Rough figures, taken from calculations and perturbed at random

formula & space group & system & theory & remark & result \\
\hline
wurtzite AlN & - & Ga substituting Al and migrating via a Al vacancy [-3] & approximate r2SCAN & - & migration barrier (within the (0 0 1) plane) 2.05 eV \\
wurtzite BeO & - & Ti_i in charge state +4 & approximate r2SCAN & In r2SCAN another form that isn't compact lies up to 0.1 eV below the one that the barrier counts from & activation energy for migration (within the (0 0 1) plane) 2.25 eV \\
baddeleyite (ZrO2) & - & complex of Hf substituting for Zr and C substituting for O at nearest-neighbour separation & approximate HSE06 & - & binding energy of the neutral pair -0.11 eV \\
GaP & F-43m & chlorine migration by the interstitial mechanism, zinc-blende, charge +1 & approximate r2SCAN & - & migration energy (in all three dimensions) 0.99 eV \\